Approximate values: calculated results with some random noise added.

When a MoTeSe/CdPSe3 heterobilayer (remark: this method failed a lab check: barrier for holes) is treated with approximate r2SCAN+rVV10 with HSE06 band edges, the valence band discontinuity ΔE_v (positive if higher in CdPSe3) is -0.61 eV.
Next is a BiI3/BiClTe heterobilayer (remark: this method failed a lab check: barrier for holes), where approximate r2SCAN+rVV10 with HSE06 band edges puts the valence band discontinuity ΔE_v (positive if higher in BiClTe) at about 1.04 eV.
Applied to a MoS2/WSe2 heterobilayer (remark: this method failed a lab check: barrier for holes), approximate r2SCAN+rVV10 with HSE06 band edges gives the valence band discontinuity ΔE_v (positive if higher in WSe2) as about 1.2 eV.
For a system consisting of a HfSe3/HfSe2 heterobilayer (remark: this method failed a lab check: barrier for holes), the approximate r2SCAN+rVV10 with HSE06 band edges valence band discontinuity ΔE_v (positive if higher in HfSe2) is about 0.06 eV.
Approximate r2SCAN+rVV10 with HSE06 band edges predicts the valence band discontinuity ΔE_v (positive if higher in Mo0.5W0.5Te2) for WSi2N4 on Mo0.5W0.5Te2 (remark: this method failed a lab check: barrier for holes) to be about 1.0 eV.
If you need the valence band discontinuity ΔE_v (positive if higher in WSTe) for a ZrSe2/WSTe heterobilayer (remark: unreliable, as it has next to no gap; this method failed a lab check: barrier for holes), approximate r2SCAN+rVV10 with HSE06 band edges gives 0.56 eV.
The short answer is that the approximate r2SCAN+rVV10 with HSE06 band edges valence band discontinuity ΔE_v (positive if higher in BiI3) for a MoS2/BiI3 heterobilayer (remark: this method failed a lab check: barrier for holes) is about -0.3 eV.
Approximate r2SCAN+rVV10 with HSE06 band edges | a MgPSe3/MoSi2N4 heterobilayer (remark: this method failed a lab check: barrier for holes) | valence band discontinuity ΔE_v (positive if higher in MoSi2N4) | about 0.99 eV
Note that the approximate r2SCAN+rVV10 with HSE06 band edges valence band discontinuity ΔE_v (positive if higher in Mo0.75W0.25S2) for a GaTe/Mo0.75W0.25S2 heterobilayer (remark: this method failed a lab check: barrier for holes) is about -0.5 eV.
The valence band discontinuity ΔE_v (positive if higher in WS2) that approximate r2SCAN+rVV10 with HSE06 band edges assigns to a ZrSSe/WS2 heterobilayer (remark: this method failed a lab check: barrier for holes) is 0.51 eV.
System: an InOBr/InSe heterobilayer (remark: this method failed a lab check: barrier for holes); functional: approximate r2SCAN+rVV10 with HSE06 band edges; valence band discontinuity ΔE_v (positive if higher in InSe): 1.3 eV.
Density functional theory with approximate r2SCAN+rVV10 with HSE06 band edges puts the valence band discontinuity ΔE_v (positive if higher in PtSTe) for a ScOBr/PtSTe heterobilayer (remark: this method failed a lab check: barrier for holes) at 3.1 eV.
If you need the valence band discontinuity ΔE_v (positive if higher in Bi2Te2Se) for a PtTeS/Bi2Te2Se heterobilayer (remark: this method failed a lab check: barrier for holes), approximate r2SCAN+rVV10 with HSE06 band edges gives 0.75 eV.
Approximate r2SCAN+rVV10 with HSE06 band edges predicts the valence band discontinuity ΔE_v (positive if higher in antimonene) for a MoTe2/antimonene heterobilayer (remark: this method failed a lab check: barrier for holes) to be about 0.12 eV.
